Estimated by a model fitted to DFT

estimated HSE06 gives Bi in place of one Si atom paired with Ga at a Si site in 4H-SiC a binding energy when E_F lies at the conduction band's bottom of -0.34 eV.
estimated HSE06 gives Re on Ga's site next to a vacancy of Ga in wurtzite GaN a pair binding energy for a Fermi level at the conduction band's bottom of 1.23 eV.
ML-estimated HSE06 gives the Li_Al-Si_Al complex in corundum (Al2O3) a complex binding energy for total charge +1 of 0.48 eV.
estimated HSE06 gives the Be_Hf-Zr_Hf pair in HfO2 (Pca21) a binding energy (attraction positive) for Be_Hf(0) + Zr_Hf(0) → Be_Hf–Zr_Hf(0) of 0.19 eV.
estimated HSE06 gives a complex of a Si_As substitution and an extra, interstitial Fe atom in zinc-blende GaAs a fixed-charge binding energy (q = 0) of 0.52 eV.
estimated HSE06 predicts that a complex of Sb on the Si sublattice and one Mg atom in place of a host Si atom at nearest-neighbour separation in β-Si3N4 has a binding energy for Mg_Si(0) + Sb_Si(+1) → Mg_Si–Sb_Si(+1) of 0.49 eV.
surrogate HSE06 gives a cadmium atom occupying a germanium site paired with a vacant germanium site in rutile GeO2 an energy lowering upon pairing, Cd_Ge(-1) + v_Ge(0) → Cd_Ge–v_Ge(-1) of 1.43 eV.
ML-estimated HSE06 gives the Ca_Ga-Cd_Ga pair in zinc-blende GaP a binding energy at E_F = the valence band's top of 0.11 eV.